Every entry in this file is a machine-learned estimate of what the listed functional would return, not a calculated or measured result. Some random noise has been added.

Within ML-estimated HSE06, the neutral-state binding energy for the Fe interstitial and an empty O lattice site side by side in ZnO (P63mc) comes to 0.9 eV.
Estimated defect-pair binding energy for an extra Pd atom between lattice sites next to an interstitial B atom in BeO (P63mc) (remark: all defects neutral) (ML-estimated HSE06): 1.5 eV.
ML-estimated HSE06 | the nearest-neighbour configuration of one Nb atom in place of a host Zr atom and one Br atom in place of a host O atom in zircon, ZrSiO4 | pair stabilization energy (energy saved by combining two neutral defects into a neutral complex) | about 0.7 eV
System: an added Mn atom on top of the layer in the first coordination shell of a single C atom replacing Se in monolayer WSe2; functional: ML-estimated HSE06; pair binding energy (neutral charge states, negative if unbound): about 2.84 eV.
Estimated neutral binding energy (referenced to the two isolated neutral defects, positive if pairing is favoured) for Cr at an interstitial site and a single Na interstitial in adjacent positions in the β-Ga2O3 lattice (ML-estimated HSE06): about 0.6 eV.
The binding energy (drop in energy from two distant neutral defects to one neutral pair) for an interstitial Ag atom paired with one Ni atom in an interstitial position at nearest-neighbour distance in fluorite CeO2, according to ML-estimated HSE06, is 0.4 eV.
The ML-estimated HSE06 prediction for the complex binding energy (sum of the two neutral formation energies minus that of the neutral pair) of a pair of adjacent defects in InGaZnO4 (P2/m) comprising an extra Li atom between lattice sites and Y occupying one Ga site is 0.6 eV.
At the ML-estimated HSE06 level, the association energy (energy released on pairing, with all species neutral) for the Co_Ga substitutional defect paired with an extra Fe atom between lattice sites at nearest-neighbour distance in Ga2O3 is 0.6 eV.
System: a vacancy on the O sublattice in the first coordination shell of one Ca atom in place of a host N atom in orthorhombic Si2N2O; functional: ML-estimated HSE06; neutral complex binding energy: 2.91 eV.
In the ML-estimated HSE06 description of the 1NN complex of an adsorbed Ti atom with one Sn atom in place of a host Mo atom in monolayer MoSe2, the neutral-pair binding energy is 2.79 eV.
In the ML-estimated HSE06 description of N at a site normally held by O next to the F interstitial in wurtzite BeO, the pair dissociation energy (energy needed to split the neutral pair into isolated neutral defects) is about 3.60 eV.
